Within ML-r2SCAN, a crystalline Cu3Ni gate on a-Al2O3, with 2 O/nm² at the interface (remark: a learned potential made the glass; this method failed a lab check) is found to have an effective metal work function of 5.34 eV.
Within ML-r2SCAN, a crystalline RuC gate on a-ZrO2 (remark: a learned potential made the glass; this method failed a lab check) is found to have an effective metal work function of 4.27 eV.
Within ML-r2SCAN, crystalline MoHf on amorphous Al2O3 with 7 O/nm² between them (remark: a learned potential made the glass; this method failed a lab check) is found to have an effective metal work function of 3.79 eV.
Within ML-r2SCAN, a FeNi gate on a-HfO2 (remark: a learned potential made the glass; this method failed a lab check) is found to have an effective metal work function of 4.26 eV.
Within ML-r2SCAN, a Pt3Sr gate on a-Al2O3 (remark: a learned potential made the glass; this method failed a lab check) is found to have an effective metal work function of 3.78 eV.
a crystalline TaTiC2 gate on a-ZrO2 was studied in ML-r2SCAN (remark: a learned potential made the glass; this method failed a lab check), where its effective metal work function equals 4.00 eV.
Within ML-r2SCAN, a Cd gate on a-SiO2 (remark: a learned potential made the glass; this method failed a lab check) is found to have an effective metal work function of 3.84 eV.
Within ML-r2SCAN, an AuAl gate on a-HfO2, with 4.5 O/nm² at the interface (remark: a learned potential made the glass; this method failed a lab check) is found to have an effective metal work function of 3.93 eV.
an AlSi gate on a-HfSiO4, with 7 O/nm² at the interface was studied in ML-r2SCAN (remark: a learned potential made the glass; this method failed a lab check), where its effective metal work function equals 3.94 eV.
Within ML-r2SCAN, a crystalline OsPtN2 gate on a-HfO2 (remark: a learned potential made the glass; this method failed a lab check) is found to have an effective metal work function of 4.78 eV.
a PtTl gate on a-HfSiO4 was studied in ML-r2SCAN (remark: a learned potential made the glass; this method failed a lab check), where its effective metal work function equals 4.26 eV.
a crystalline HfN gate on a-ZrO2, with 4.5 O/nm² at the interface was studied in ML-r2SCAN (remark: a learned potential made the glass; this method failed a lab check), where its effective metal work function equals 3.67 eV.
Within ML-r2SCAN, La3Ta on amorphous HfO2 (remark: a learned potential made the glass; this method failed a lab check) is found to have an effective metal work function of 3.29 eV.
a crystalline CoSi gate on a-HfO2, with 4.5 O/nm² at the interface was studied in ML-r2SCAN (remark: a learned potential made the glass; this method failed a lab check), where its effective metal work function equals 4.51 eV.
a Ta3Bi gate on a-ZrO2 was studied in ML-r2SCAN (remark: a learned potential made the glass; this method failed a lab check), where its effective metal work function equals 4.11 eV.
a crystalline W3TaC4 gate on a-ZrO2 was studied in ML-r2SCAN (remark: a learned potential made the glass; this method failed a lab check), where its effective metal work function equals 4.04 eV.